* monolayer PdSe2 on Al(100): ML-r2SCAN+rVV10 with HSE06 band edges (remark: this method failed a lab check) E_c − E_F at the interface 1.07 eV
* ZrSe3 monolayer contacted by PtTe2: ML-r2SCAN+rVV10 with HSE06 band edges (remark: this method failed a lab check) E_c − E_F at the interface 0.40 eV
* monolayer GeS on Sn(101): ML-r2SCAN+rVV10 with HSE06 band edges (remark: this method failed a lab check) E_c − E_F at the interface 1.02 eV
* ZrS3 monolayer contacted by Ir (110): ML-r2SCAN+rVV10 with HSE06 band edges (remark: this method failed a lab check) E_c − E_F at the interface 0.31 eV
* GaTe monolayer contacted by As (0001): ML-r2SCAN+rVV10 with HSE06 band edges (remark: this method failed a lab check) E_c − E_F at the interface 0.68 eV
* PdSe2 monolayer contacted by Au (111): ML-r2SCAN+rVV10 with HSE06 band edges (remark: this method failed a lab check) E_c − E_F at the interface 0.87 eV
* MoS2 monolayer contacted by TaC (100): ML-r2SCAN+rVV10 with HSE06 band edges (remark: this method failed a lab check) E_c − E_F at the interface 0.20 eV
* Bi2Se3 monolayer contacted by Ag (110): ML-r2SCAN+rVV10 with HSE06 band edges (remark: this method failed a lab check) E_c − E_F at the interface -0.89 eV
* ZrNCl monolayer contacted by ZrC (100): ML-r2SCAN+rVV10 with HSE06 band edges (remark: this method failed a lab check) E_c − E_F at the interface 0.05 eV
* monolayer MoTe2 on PdTe2: ML-r2SCAN+rVV10 with HSE06 band edges (remark: this method failed a lab check) E_c − E_F at the interface 0.84 eV
* HfSe2 monolayer contacted by Pt (100): ML-r2SCAN+rVV10 with HSE06 band edges (remark: this method failed a lab check) E_c − E_F at the interface 0.49 eV
* monolayer InSe on Ag(100): ML-r2SCAN+rVV10 with HSE06 band edges (remark: this method failed a lab check) E_c − E_F at the interface 0.12 eV
* monolayer GaS on ZrSiSe: ML-r2SCAN+rVV10 with HSE06 band edges (remark: this method failed a lab check) E_c − E_F at the interface 1.35 eV
* SnSe monolayer contacted by Fe (110): ML-r2SCAN+rVV10 with HSE06 band edges (remark: this method failed a lab check) E_c − E_F at the interface 0.76 eV
* monolayer antimonene on Ru(10-10): ML-r2SCAN+rVV10 with HSE06 band edges (remark: this method failed a lab check) E_c − E_F at the interface 0.96 eV
* BiOI monolayer contacted by CoSi2 (111): ML-r2SCAN+rVV10 with HSE06 band edges (remark: this method failed a lab check) E_c − E_F at the interface 0.06 eV